These calculated values have been blurred a little, so none is exact

approximate HSE06 predicts that a nearest-neighbor pair of a Li_i interstitial and a Sr_Hf substitution in monoclinic HfO2 (P21/c) (remark: the host may rearrange around Sr_Hf–Li_i(+2); a lower state of Sr_Hf–Li_i(+2) may be missing; the host may rearrange around Sr_Hf(+2)) has a binding energy with the Fermi level at the host's own trapped hole's level of -0.04 eV.